Surrogate-model predictions

m-HfO2, Ti_Hf substitutional defect adjacent to a single Mn interstitial by surrogate HSE06 (remark: shallow levels aren't counted) => transition level above valence band (0/-1) 3.81 eV
4H-SiC, complex of P replacing a C atom and Se replacing a C atom by estimated HSE06 (remark: shallow levels aren't counted) => +1/0 level, VBM-referenced 3.11 eV
alpha-Al2O3 (space group R-3c), Be on Al's site next to interstitial H by surrogate HSE06 (remark: shallow levels aren't counted) => transition level above valence band (0/-2) 6.25 eV